# Properties predicted by machine learning (not first-principles results)

Calculations on LaAl2O4Cl in P-1 with ML-r2SCAN yield a centroid of the phonon DOS of 383 cm-1.
Calculations on BaMnF6 in Fm-3m with ML-r²SCAN+U yield a centroid of the phonon DOS of 274 cm-1.
Calculations on Sc2CdS4 in Pnma with ML-r2SCAN yield a centroid of the phonon DOS of 208 cm-1.
With ML-r²SCAN+rVV10, we obtain for BiScS3 in R3m a centroid of the phonon DOS of 189 cm-1.
Calculations on SrCuScSe3 in P21/m with ML-r2SCAN yield a centroid of the phonon DOS of 141 cm-1.
Calculations on PbHf2O5 in P-1 with ML-r2SCAN yield a centroid of the phonon DOS of 311 cm-1.
With ML-r2SCAN, we obtain for InAl2N3 in Cmc21 a centroid of the phonon DOS of 463 cm-1.
Calculations on C2H2N8S3Ba in C2/c with ML-r²SCAN+rVV10 yield a centroid of the phonon DOS of 714 cm-1.